| Crystal | Space group | System | Functional | Remark | Result |
|---|---|---|---|---|---|
| PtTe/monolayer MoSSe (S side down) contact | - | - | ML-r2SCAN+rVV10 with HSE06 band edges | this method failed a lab check | ΦBn 0.55 eV |
| LiCa6Co(WO3)8 | I-4 | - | ML-r2SCAN+U | - | shear modulus μ 53 GPa |
| Zr3GeO8 | I-42m | Nb-on-Zr substitution | ML-HSE06 | further charges may be stable | ε(0/+) − Ev 3.59 eV |
| Sr6ZnCr4FeO18 | P21 | - | ML-r2SCAN+U | - | ion-clamped dielectric constant 4.80 |
| ZnTe (001)/CaAg interface | - | - | ML-r2SCAN with HSE06 band edges | this method failed a lab check | ΦBn 0.43 eV |
| BaBeTe2O7 | Ama2 | neutral Te vacancy, μ_Te at the Te-rich limit | ML-r2SCAN | - | defect formation energy 6.06 eV |
| ordered ScZn0.25Cd0.75CrS4 | R-3 | - | ML-r2SCAN | - | direction-averaged phonon thermal conductivity of the isotopically pure crystal at 300 K from the Boltzmann transport equation with r2SCAN 4.3 W/m-K |
| amorphous Zn0.45Si0.26W0.16Ga0.13O1.64 | - | - | ML-r2SCAN with HSE06's shift | a learned potential made the glass; this method failed a lab check | estimated band gap energy by the Tauc method 4.30 eV |